the (110) C1 Co2 In1 surface (Fm-3m, No. 225) was studied in ML-r²SCAN, where its E_vac − EF equals 4.48 eV.

Within ML-r²SCAN, amorphous Zr41Si29Ti20Ta10 (remark: a learned potential made the glass) is found to have a gravimetric density of 6.49 g/cm³.

Within ML-r2SCANh, Ra3GeO4 (Pmn21) is found to have a high-frequency dielectric constant of 3.94.

Within ML-r2SCAN on a learned potential's paths, O vacancy migration in Ir3 O9 Sr2 (I23, No. 197) (path: the easiest) is found to have a diffusion energy barrier of 1.15 eV.

Within ML-r2SCAN+U, Ca1 Fe1 Mo1 O8 P1 (P-1, No. 2) (remark: without LO-TO splitting) is found to have a maximum zone-center phonon frequency (no LO-TO splitting) of 1066 cm⁻¹.

the (01-12) In1 Li1 O4 Si1 surface (R3, No. 146) was studied in ML-r²SCAN, where its surface energy γ equals 1.05 J m⁻².

Within ML-r²SCAN, the (0001) C1 Cr2 Ge3 Nb3 surface (P63/mcm, No. 193) is found to have an E_vac − EF of 4.02 eV.

Within ML-r2SCAN+rVV10 with HSE06 band edges, the YScO3(001)/AlInP2(112) [zincblende (110)] interface is found to have a valence band offset ΔEv (positive if lower in AlInP2) of -2.19 eV.

C and Zn on each other's sites in C3 Sc2 Zn6 (P-62m, No. 189) (charge: 0) was studied in ML-r²SCAN, where its close anti-site pair energy equals 2.93 eV.

Within ML-r2SCAN with HSE06's shift, glassy (ZrO2)0.925(K2O)0.075 (remark: a learned potential made the glass; this method failed a lab check) is found to have an estimated Tauc gap of 5.14 eV.

Within ML-r2SCAN+rVV10, glassy (TeO2)0.647(La2O3)0.198(ZrO2)0.156 (remark: a learned potential made the glass) is found to have a modulus of elasticity in tension of 52.4 GPa.

glassy (Y2O3)0.558(ZrO2)0.25(Al2O3)0.108(SiO2)0.083 was studied in ML-r2SCAN with HSE06's shift (remark: a learned potential made the glass; this method failed a lab check), where its estimated Tauc gap equals 5.45 eV.

Al16 Mo6 Si7 (Fm-3m, No. 225) was studied in ML-r²SCAN, where its resistivity ρ at 300 K equals 81 μΩ-cm.

Within ML-r2SCAN+D3, glassy As38Sb5Te26Se31 (remark: a learned potential made the glass) is found to have an estimated bandgap without tail states of 1.28 eV.

Within ML-r2SCAN+rVV10, Pd(111) on InTaO4(010) (wolframite structure) (remark: this method failed a lab check) is found to have an ideal work of separation of 1.39 J m⁻².

A dilute Si solute in bcc molybdenum was studied in ML-r²SCAN, where its impurity solution energy relative to its pure element equals -0.54 eV.